crystal  symmetry  theory  remark  result
Cu$_{2}$Ni$_{5}$Fe (116)  No. 139  ML-r²SCAN  -  vacuum work function 4.8 eV
monolayer TiS3 on TiC(100)  -  ML-r²SCAN+rVV10 with HSE06 band edges  this method failed a lab check  Schottky barrier to the conduction band 0.2 eV
Cr$_{2}$ZnO$_{7}$  No. 4  ML-r²SCAN  -  electronic contribution to the dielectric constant 3.4
CoGe (001)/monoclinic ZrO$_{2}$ (111) stack  -  ML-r²SCAN+rVV10  this method failed a lab check  interface separation energy 1.5 J m-2
Al$_{18}$Ni$_{3}$Co$_{5}$  No. 8  ML-r²SCAN  -  B$_{0}$ 139 GPa
Si (110) contacted by ScB$_{2}$  -  ML-r²SCAN  -  energy per unit interface area 1.2 J m-2
Fm-3m NiSi2(110) on Pnma Sb2S3(100)  -  ML-r²SCAN+rVV10 with HSE06 band edges  this method failed a lab check  Schottky barrier to the conduction band 0.5 eV
amorphous Fe$_{53}$Co$_{15}$B$_{23}$P$_{9}$  -  ML-r²SCAN  a learned potential made the glass  dens. 7.2 g/cm³